Neural-network predictions for real and hypothetical materials (not simulated directly):

rhombohedral LaFeGeBiO₆ (#166) / ML-r²SCAN+U / average electron effective mass: 0.9 mₑ
C16H28O2S2Si4 (P-1) / ML-DFT-r2SCAN / average electron effective mass: 5 mₑ
triclinic strontium tantalum zinc oxide (Sr₅Ta₁₂Zn₅O₄₀) (#1) / ML-r²SCAN+rVV10 / average electron effective mass: 1.1 mₑ
tetragonal ordered Mg₀.₅Cd₀.₅SnP₂ (#82) / ML-r²SCAN+rVV10 / average electron effective mass: 0.13 mₑ
MgZrN2 (Fd-3m) / ML-DFT-r2SCAN / average electron effective mass: 0.3 mₑ
orthorhombic calcium gadolinium lutetium oxide (CaGdLuO₄) (#62) / ML-DFT-r2SCAN / average electron effective mass: 0.9 mₑ
rhombohedral francium cerium telluride (FrCeTe₂) (#166) / ML-r²SCAN+rVV10 / average electron effective mass: 18 mₑ
KY(CN2)2 (Pbcn) / ML-DFT-r2SCAN / average electron effective mass: 1.4 mₑ